Surrogate-model predictions (not first-principles results).

Compound; Symmetry; System; Method; Result
amorphous Si72Y28 oxide; -; -; an ML model of a learned potential; density 3.02 g/cm³
K2ZnI4; P21; -; ML-r²SCAN+rVV10; electron effective mass 0.50 electron masses
SrYPd2In4; Amm2; (210) surface; ML-r²SCAN; surface energy 0.90 J/m²
CaPt2GeSi; P63mc; (21-30) surface; ML-r²SCAN; work function 3.98 eV